glassy Sc$_{0.68}$Si$_{0.27}$Ta$_{0.05}$O$_{1.685}$ / an ML model of a learned potential / specific mass 3.72 g/cc
ZnIn3PS4 (P31m) / ML-r2SCAN+rVV10 / lattice contribution to the thermal conductivity at room temperature (directional average, single isotope per element, r2SCAN + BTE) 7.4 W/(m·K)
La8Mg (I4/mmm) / ML-r2SCAN meta-GGA / ΔE$_{f}$ 0.01 eV per atom
Mg2NiO3 (P-3m1), (10-10) surface, from the bulk band edges / ML-HSE06 hybrid DFT / ionization energy 7.58 eV
SbTe$_{6}$Cl$_{3}$ (R-3c), for T = 300 K / ML-r2SCAN+rVV10 / lattice thermal conductivity κ$_{pure}$ of isotopically pure material 0.75 W/(m·K)
NiCa6O(PO4)4 (R-3m), (11-20) surface, from the bulk band edges / ML-r2SCAN meta-GGA / ionization energy 4.56 eV
Ba$_{8}$Nd$_{15}$SbO$_{32}$ (R-3m), (01-15)-oriented surface / ML-r2SCAN meta-GGA (remark: 4f levels left out) / ionization energy 3.20 eV
Nb(110) on Ti-ended PbTiO3(100) (tetragonal perovskite structure) / ML-r2SCAN+rVV10 with HSE06 band edges / n-type SBH 0.31 eV
HfAu$_{2}$Al$_{8}$ (Immm) / ML-r2SCAN meta-GGA / estimated bandgap 0.00 eV
hexagonal lanthanum(0001)/lead selenide (110) contact, fit 2 / ML-r2SCAN+rVV10 with HSE06 band edges (remark: this method failed a lab check) / n-type SBH -0.24 eV
V$_{3}$Ni$_{3}$Ir$_{2}$Rh$_{2}$ (R-3m) / ML-r2SCAN meta-GGA / ΔE$_{f}$ -0.35 eV per atom
Cs$_{2}$UIn$_{2}$Te$_{4}$Se$_{5}$ (P2$_{1}$/m) / ML-r2SCAN and r2SCAN+rVV10 / electronic dielectric constant 6.28